Within ML-r²SCAN, amorphous Al33Mg31Y20Np16 oxide (remark: a learned potential made the glass) is found to have a formation energy of -3.06 eV/atom. amorphous Al49La30Ta13Si8 oxide was studied in ML-r²SCAN (remark: a learned potential made the glass), where its formation energy equals -3.31 eV/atom. Within ML-r2SCAN+D3, Ga₁₂Si₂₂As₃₆Te₁₇Se₁₃ glass (at.%) (remark: a learned potential made the glass) is found to have a formation energy of -0.10 eV/atom. Within ML-r2SCAN+D3, Si₈Te₆₉Se₉S₁₄ glass (at.%) (remark: a learned potential made the glass) is found to have a formation energy of 0.00 eV/atom. Si₀.₄₇La₀.₃₁Y₀.₁₈Ti₀.₀₄O₁.₀₅N₀.₄₇ glass was studied in ML-r²SCAN (remark: a learned potential made the glass), where its formation energy equals -2.75 eV/atom. Within ML-r²SCAN, amorphous Al59Si41 oxynitride with 40% N (remark: a learned potential made the glass) is found to have a formation energy of -2.22 eV/atom. Within ML-r2SCAN+D3, Si₁₃As₅₆Sb₁₄Te₁₇ glass (at.%) (remark: a learned potential made the glass) is found to have a formation energy of 0.06 eV/atom. Ga₅Si₁₆As₉Se₇₀ glass (at.%) was studied in ML-r2SCAN+D3 (remark: a learned potential made the glass), where its formation energy equals -0.24 eV/atom.